# Machine-learning estimates for possibly hypothetical materials (not first-principles results)

Calculations on amorphous tungsten-cobalt-nitrogen (54 at.% W, 30 at.% Co and 16 at.% N, 2.417 g/cc) with ML-r²SCAN+rVV10 (remark: a learned potential made the glass) yield a Young's modulus of 253 GPa.
With ML-r²SCAN+rVV10, we obtain for amorphous Hf<sub>32.5</sub>Bi<sub>1</sub>O<sub>66.5</sub> (remark: a learned potential made the glass) a Young's modulus of 148 GPa.
With ML-r²SCAN+rVV10, we obtain for amorphous Hf77La12Al11 oxide (remark: a learned potential made the glass) a Young's modulus of 138 GPa.
Calculations on amorphous aluminum-silicon-carbon-hydrogen (15 at.% Al, 57 at.% Si, 20 at.% C and 8 at.% H, 2.302 g/cc) with ML-r²SCAN+rVV10 (remark: a learned potential made the glass) yield a Young's modulus of 131 GPa.